{"compound": "Cu2ZnGeTe3S", "space_group": "Pna21", "method": "ML-DFT-r2SCAN", "electronic permittivity by r2SCAN": 12.5}
{"compound": "Y4SnPbF16", "space_group": "C2/m", "method": "ML-DFT-r2SCAN", "electronic permittivity": 2.74}
{"compound": "Ba3Ca2Tb4Tm6O20", "space_group": "P21212", "method": "ML-DFT-r2SCAN", "electronic permittivity by r2SCAN": 3.98}
{"compound": "P8Bi3AsTe2", "space_group": "C2", "method": "ML-DFT-r2SCAN", "electronic permittivity by r2SCAN": 17.7}
{"compound": "BaNdGaO4", "space_group": "I4mm", "method": "ML-DFT-HSE06", "electronic permittivity": 4.11}
{"compound": "Tl3InSb2O2Se4", "space_group": "P-3m1", "method": "ML-DFT-r2SCAN", "electronic permittivity": 12.0}
{"compound": "Li2AcInSe4", "space_group": "Ama2", "method": "ML-DFT-r2SCAN", "electronic permittivity by r2SCAN": 5.60}
{"compound": "SbVO5", "space_group": "Pnma", "method": "ML-DFT-r2SCAN", "electronic permittivity by r2SCAN": 3.81}
{"compound": "Ba3Sr9Po4Te2Se6", "space_group": "P-3m1", "method": "ML-r2SCAN and r2SCAN+rVV10", "electronic permittivity": 5.42}
{"compound": "SrVO2(SeO3)F", "space_group": "Pbca", "method": "ML-HSE06, on the structure from r2SCAN", "electronic permittivity in HSE06": 3.25}
{"compound": "Si3Sn4GeO12", "space_group": "R3m", "method": "ML-DFT-r2SCAN", "electronic permittivity by r2SCAN": 3.70}
{"compound": "C7H8N4", "space_group": "P21212", "method": "ML-DFT-r2SCAN", "electronic permittivity": 2.69}